Estimates from a network trained on simulations for real and hypothetical materials.

Compound & Space group & Functional & ΔE to next CB [eV] \\
\hline
Ba6YMg3B4N11 & Cmc2_1 & ML-DFT (r2SCAN) & 0.13 \\
Ba2SnO3F2 & Pnma & ML-DFT (r2SCAN) & 0.42 \\
Rb2HgSiTe4 & I-42m & ML-r²SCAN+rVV10 & 2.17 \\
PmCl3 (promethium chloride) & R-3 & ML-r²SCAN+rVV10 & 0.02 \\
Cu2GaAlSe2S2 & P1 & ML-DFT (r2SCAN) & 0.87 \\
Pr12H24N10O8Zn & P-1 & ML-r²SCAN+rVV10 & 0.20 \\
RbAg3S2 (rubidium silver sulfide) & I4_122 & ML-r²SCAN+rVV10 & 1.24 \\
C10H13ClN2O4 & P2_1 & ML-r²SCAN+rVV10 & 0.01 \\